Surrogate-model predictions

With ML-estimated HSE06, we obtain for In on Y's site next to Mo on Y's site in bixbyite Y2O3 a reaction energy gain for In_Y(0) + Mo_Y(-1) → In_Y–Mo_Y(-1) of 0.29 eV.
Calculations on the 1NN complex of Mg occupying one Si site with Be at a site normally held by Si in β-Si3N4 with estimated HSE06 (remark: shallow levels aren't counted) yield a 0/-1 ionization level above the VBM of 0.86 eV.
Calculations on oxygen in place of one carbon atom beside gallium replacing a carbon atom in 4H-SiC with estimated HSE06 (remark: shallow levels aren't counted) yield a transition level above valence band (+2/+1) of 0.34 eV.
With ML-predicted HSE06, we obtain for a single As atom replacing O paired with Na at an interstitial site at nearest-neighbour distance in wurtzite BeO (P63mc) an equilibrium binding energy at the valence band's top of -1.41 eV.
Calculations on the Ga_As-Fe_i complex in zinc-blende GaAs with ML-predicted HSE06 yield an energy lowering upon pairing, Ga_As(-2) + Fe_i(+1) → Ga_As–Fe_i(-1) of 1.07 eV.
Calculations on C on Ti's site next to Nb on Ti's site in anatase TiO2 with surrogate HSE06 yield a binding energy of the complex formed via C_Ti(0) + Nb_Ti(+1) → C_Ti–Nb_Ti(+1) of 0.18 eV.
With estimated HSE06, we obtain for a nearest-neighbor pair of a manganese atom at an interstitial site and palladium on the silicon site in silicon a binding energy of the pair in charge state -1 of 1.43 eV.
Calculations on Ag replacing an Al atom paired with a Se atom occupying an O site in α-Al2O3 with surrogate HSE06 (remark: shallow levels aren't counted) yield an energy of the -1/-2 transition above the valence band top of 3.24 eV.
Calculations on substitutional Ta on the Hf sublattice paired with an extra, interstitial Cu atom in monoclinic HfO2 with ML-HSE06 (remark: shallow levels aren't counted) yield a depth of the -1/-2 level below the CBM of 0.26 eV.
With ML-predicted HSE06, we obtain for a nearest-neighbor pair of substitutional In on the Zr sublattice and As on the Zr site in monoclinic ZrO2 a binding energy (positive if they attract) (Fermi level at the host's own trapped hole's level) of 0.29 eV.
Calculations on an interstitial Co atom with the V_O defect as its nearest neighbour in β-Ga2O3 with estimated HSE06 yield a binding energy for E_F pinned at mid-gap of -0.91 eV.
Calculations on a complex of a Mg_W substitution and substitutional selenium on the sulfur sublattice in bulk 2H-WS2 with surrogate HSE06 (remark: shallow levels aren't counted) yield a thermodynamic charge transition level (-1/-2) from the valence band of 0.7 eV.
With ML-predicted HSE06, we obtain for a vacant La site as a nearest neighbour of the Sn-on-La substitution in hexagonal La2O3 a fixed-charge binding energy (q = -6) of -0.8 eV.
Calculations on Cl_O–V_O pair in charge state +3 in garnet Y3Al5O12 with ML-predicted r2SCAN yield an energy barrier for diffusion (excluding formation) of 1.84 eV.
Calculations on Sr substituting for Hf paired with an interstitial Co atom at nearest-neighbour distance in Hf0.5Zr0.5O2 in hafnia's polar orthorhombic form, with Hf and Zr in alternate (001) planes with ML-HSE06 (remark: shallow levels aren't counted) yield a ε(0/-1) referenced to the valence band edge of 3.08 eV.
Calculations on Nb on the Cu site paired with Sr substituting for Cu in cuprite (Cu2O) with ML-HSE06 (remark: shallow levels aren't counted) yield a +1/-1 charge-state transition energy above the VBM of 1.84 eV.